The following values are all machine-learning estimates of the named functional's results, rather than calculations or measurements. Some random noise has been added.

Turning to a single hydrogen interstitial at the Ge (100) face beneath a layer of AlLaO₃ (remark: an idealized interface; a learned potential made the glass), the surrogate DFT (r2SCAN) best-site segregation energy amounts to -1.9 eV.
For the dopant segregation energy of interstitial sodium where ZrGe meets SiGe (100) (remark: an idealized interface), surrogate DFT (r2SCAN) yields about -2.1 eV.
For one tin atom in place of a host Si atom at the interface between ScGe and SiGe (100) (remark: an idealized interface), surrogate DFT (r2SCAN) gives the interface segregation energy (lowest-energy interface site minus semiconductor bulk site) as about -0.10 eV.
If you need the segregation energy (energy change on moving the dopant from inside the semiconductor to its most stable interface site) for carbon at a site normally held by Si at the boundary between Si (100) and a film of Ti₃Sb (relaxed from COD 1531827) (remark: an idealized interface), surrogate DFT (r2SCAN) gives about -1.4 eV.
The surrogate DFT (r2SCAN) result for the minimum segregation energy (interface minus semiconductor interior, at the most favourable site) of aluminum at a site normally held by Ge placed at the Tl (hcp)-on-Ge (100) interface (remark: an idealized interface) is -0.3 eV.
Result for interstitial tantalum at the interface of Si (110) with an overlayer of TiPt₈ (remark: an idealized interface), surrogate DFT (r2SCAN) level, segregation energy: about -1.8 eV.
Surrogate DFT (r2SCAN) puts the bulk-to-interface transfer energy (dopant energy at the best interface site minus that in the semiconductor) for tellurium substituting for Ge at the Ge (110) face beneath a layer of La (remark: an idealized interface) at -3.23 eV.
Next is one nitrogen atom in an interstitial position at the interface of VGe₂ (CrSi2 type) on Si (111) (remark: an idealized interface), where surrogate DFT (r2SCAN) puts the interface segregation energy (referenced to the dopant inside the semiconductor, negative if the best interface site attracts it) at -1.7 eV.
